# Approximate values from a learned model for real and hypothetical materials (not first-principles results)

When N on S's site in ZnIn2S4 [P3m1] (in the growth that favours it most) is calculated with ML-r2SCAN+rVV10 with HSE06 band edges (remark: further charges may be stable), the formation energy with Fermi level in mid gap is 2.6 eV.
We ran ML-r2SCAN with HSE06 band edges on a mercury vacancy defect in MgHg7Zn8S16 [P1] (under the most favorable growth conditions for the defect) (remark: further charges may be stable) and found that its formation energy with Fermi level in mid gap is 1.5 eV.
When rhodium replacing ruthenium in Ru2SeS3 [P21] is calculated with an ML model of the study of a defect (r2SCAN, against HSE06's band edges) (remark: further charges may be stable), the defect's formation energy in mid-gap, under the growth that favours it is 0.1 eV.
When copper replacing cadmium in Cd2GeSiP4 [I-4] (under the most favorable growth conditions for the defect) is calculated with ML-r2SCAN with HSE06 band edges (remark: further charges may be stable), the formation energy with Fermi level in mid gap is 0.3 eV.
When arsenic replacing oxygen in Lu3Y13O24 [C2] (under the most favorable growth conditions for the defect) is calculated with ML-r2SCAN with HSE06 band edges (remark: further charges may be stable), the formation energy with Fermi level in mid gap is 3.1 eV.
When La on Sr's site in Sr2O(CN2) [R-3m] (in the growth that favours it most) is calculated with ML-r2SCAN with HSE06 band edges (remark: further charges may be stable), the formation energy with Fermi level in mid gap is -0.4 eV.
When V on Ag's site in Ag3Cu3P2S8 [P1] is calculated with an ML model of the study of a defect (r2SCAN, against HSE06's band edges) (remark: further charges may be stable), the defect's formation energy in mid-gap, under the growth that favours it is 2.3 eV.
We ran ML-r2SCAN+rVV10 with HSE06 band edges on Mn on Se's site in CuAlSnSe4 [I-4] (in the growth that favours it most) (remark: further charges may be stable) and found that its formation energy with Fermi level in mid gap is 2.1 eV.
When silicon at an interstitial site in Ag3Ge5P6 [I-43m] is calculated with an ML model of the study of a defect (r2SCAN, against HSE06's band edges) (remark: further charges may be stable), the defect's formation energy in mid-gap, under the growth that favours it is 3.0 eV.
We ran ML-r2SCAN with HSE06 band edges on lithium replacing calcium in Ca3BiN [Pm-3m] (under the most favorable growth conditions for the defect) (remark: further charges may be stable) and found that its formation energy with Fermi level in mid gap is 0.4 eV.
When magnesium replacing copper in Y3CuGeSe7 [P63] (under the most favorable growth conditions for the defect) is calculated with ML-r2SCAN with HSE06 band edges (remark: further charges may be stable), the formation energy with Fermi level in mid gap is 0.8 eV.
When carbon replacing sulfur in ZnSc2S4 thiospinel (under the most favorable growth conditions for the defect) is calculated with ML-r2SCAN with HSE06 band edges (remark: further charges may be stable), the formation energy with Fermi level in mid gap is 3.4 eV.
We ran ML-r2SCAN with HSE06 band edges on aluminum replacing germanium in SrCa3Ge2 [Pmc21] (under the most favorable growth conditions for the defect) (remark: further charges may be stable) and found that its formation energy with Fermi level in mid gap is 0.5 eV.
When silicon replacing iron in FeGe2BiO7 [P-1] (under the most favorable growth conditions for the defect) is calculated with ML-r2SCAN with HSE06 band edges (remark: further charges may be stable), the formation energy with Fermi level in mid gap is 0.9 eV.
We ran ML-r2SCAN with HSE06 band edges on copper replacing zinc in melilite-type Ba2ZnGe2O7 (under the most favorable growth conditions for the defect) (remark: further charges may be stable) and found that its formation energy with Fermi level in mid gap is 0.5 eV.
When antimony replacing tellurium in B3 BeTe (under the most favorable growth conditions for the defect) is calculated with ML-r2SCAN with HSE06 band edges (remark: further charges may be stable), the formation energy with Fermi level in mid gap is 0.4 eV.
We ran ML-r2SCAN with HSE06 band edges on antisite phosphorus on the indium sublattice in TiIn23Al8P32 [P-42m] (under the most favorable growth conditions for the defect) (remark: further charges may be stable) and found that its formation energy with Fermi level in mid gap is 1.6 eV.
We ran an ML model of the study of a defect (r2SCAN, against HSE06's band edges) on fluorine at an interstitial site in BeAlAsTe [R3m] (remark: further charges may be stable) and found that its defect's formation energy in mid-gap, under the growth that favours it is 1.9 eV.
When lead replacing bismuth in Bi4O4Se3 [Amm2] is calculated with an ML model of the study of a defect (r2SCAN, against HSE06's band edges) (remark: further charges may be stable), the defect's formation energy in mid-gap, under the growth that favours it is -0.1 eV.
When nickel replacing oxygen in Sr3Ti2O7 [I4/mmm] (under the most favorable growth conditions for the defect) is calculated with ML-r2SCAN with HSE06 band edges (remark: further charges may be stable), the formation energy with Fermi level in mid gap is 0.4 eV.
When H vacancy in C10H12N4O5S [P1] (in the growth that favours it most) is calculated with ML-r2SCAN with HSE06 band edges (remark: further charges may be stable), the formation energy with Fermi level in mid gap is 1.4 eV.
When a strontium vacancy defect in Sr2SnS5 [P21212] (under the most favorable growth conditions for the defect) is calculated with ML-r2SCAN+rVV10 with HSE06 band edges (remark: further charges may be stable), the formation energy with Fermi level in mid gap is 1.4 eV.
We ran an ML model of the study of a defect (r2SCAN+rVV10, against HSE06's band edges, with one trapped carrier's self-interaction removed) on bismuth replacing sulfur in SiTeS [P21/c] (remark: further charges may be stable) and found that its defect's formation energy in mid-gap, under the growth that favours it is 1.6 eV.
When an oxygen vacancy defect in BaSr2GaO4F [I4/mcm] (under the most favorable growth conditions for the defect) is calculated with ML-r2SCAN with HSE06 band edges (remark: further charges may be stable), the formation energy with Fermi level in mid gap is 0.9 eV.